Estimated by a model fitted to DFT

Formula	Case	Functional	Energy gain upon In_Al(0) + P_Al(0) → In_Al–P_Al(0) [eV]
2H-AlN	In on Al's site next to P on Al's site	estimated HSE06	0.29